| compound | theory | remark | barrier height for holes going from the film to the substrate [eV] |
|---|---|---|---|
| Na₂O(111)/WSe₂(0001) heterojunction | ML-r²SCAN+rVV10 with HSE06 band edges | - | 0.18 |
| R-3 YI3(0001) on P21/m HfSe3(001) | ML-r²SCAN+rVV10 with HSE06 band edges | - | -1.05 |
| BeTe(110)/BeSiN₂(010) heterojunction | ML-r²SCAN+rVV10 with HSE06 band edges | - | 2.56 |
| BiNbO₄(010)/CaF₂(110) heterojunction | ML-r²SCAN+rVV10 with HSE06 band edges | - | 2.83 |
| BaMg₂Sb₂(0001)/CdZnTe₂(100) [zincblende (110)] heterojunction | ML-r²SCAN+rVV10 with HSE06 band edges | - | 0.27 |
| CaO₂H₂(0001)/IrF₃(10-11) heterojunction | ML-r²SCAN+rVV10 with HSE06 band edges | - | -1.70 |
| F-43m BeSe(110) on Pnnm RuSb2(010) | ML-r²SCAN+rVV10 with HSE06 band edges | - | -0.98 |
| CaO(100)/Ge₂As₂Te₅(0001) heterojunction | ML-r²SCAN+rVV10 with HSE06 band edges | - | -0.90 |
| RbTbSe₂(10-14)/Rb₂P₃(011) heterojunction | ML-r²SCAN+rVV10 with HSE06 band edges | 4f levels left out | -1.21 |
| Fm-3m Mg2Ge(111) on P-1 In4Sn3O12(01-1) | ML-r²SCAN+rVV10 with HSE06 band edges | - | 3.31 |
| CsBr(110)/FeGa₃(001) heterojunction | ML-r²SCAN+rVV10 with HSE06 band edges | - | -2.97 |
| BaZrO₃(110)/ZnGeP₂(110) heterojunction | ML-r²SCAN+rVV10 with HSE06 band edges | - | -3.18 |
| InSbS₃(001)/MoO₃(100) heterojunction | ML-r²SCAN+rVV10 with HSE06 band edges | - | 2.46 |
| InTaO₄(010)/Zn₂SiO₄(11-20) heterojunction | ML-r²SCAN+rVV10 with HSE06 band edges | - | -0.12 |
| P63/mmc MoTe2(0001) on Cmce Bi2TeO6(010) | ML-r²SCAN+rVV10 with HSE06 band edges | - | 2.09 |
| TmN(100)/FeF₂(001) heterojunction, fit 2 | ML-r²SCAN+rVV10 with HSE06 band edges | 4f levels left out | 0.87 |